Surrogate-model predictions

With ML-predicted r2SCAN+rVV10, we obtain for F-43m GaAs(110) on P-3m1 MgI2(0001) a work of separation of 0.18 J/m².

With ML-predicted r2SCAN+rVV10, we obtain for trigonal Ti6O(0001) on trigonal CaSb2O6(11-20) (remark: this method failed a lab check: work of separation) a work of separation of 5.85 J/m².

Calculations on hexagonal Ru(0001) on tetragonal Hf3Si2(110) with ML-predicted r2SCAN+rVV10 yield a work of separation of 5.27 J/m².

With ML-predicted r2SCAN+rVV10, we obtain for Pm-3m LuMg(111) on Pm-3m TiIr3(111) a work of separation of 4.01 J/m².

With ML-predicted r2SCAN+rVV10, we obtain for cubic Ag(111) on hexagonal Ta3AlC2(0001) a work of separation of 3.19 J/m².

Calculations on tetragonal Ta4N5(001) on orthorhombic ZnO2H2(001) with ML-predicted r2SCAN+rVV10 (remark: this method failed a lab check: work of separation) yield a work of separation of 1.78 J/m².

With ML-predicted r2SCAN+rVV10, we obtain for cubic Na3OCl(100) on cubic PbTe(100) a work of separation of 1.26 J/m².

Calculations on monoclinic Ca3WO6(010) on cubic BeTe(110) with ML-predicted r2SCAN+rVV10 yield a work of separation of 1.64 J/m².

With ML-predicted r2SCAN+rVV10, we obtain for cubic Cu(111) on cubic Ti3InN(111) a work of separation of 3.37 J/m².

Calculations on orthorhombic Cu2GeTe3(101) on cubic ZnS(111)B with ML-predicted r2SCAN+rVV10 (remark: this method failed a lab check: work of separation) yield a work of separation of 0.78 J/m².

Calculations on hexagonal MgB2(10-10) on tetragonal NbGa3(101) with ML-predicted r2SCAN+rVV10 yield a work of separation of 3.42 J/m².

With ML-predicted r2SCAN+rVV10, we obtain for orthorhombic CdUO4(010) on tetragonal AgYTe2(001) a work of separation of 0.84 J/m².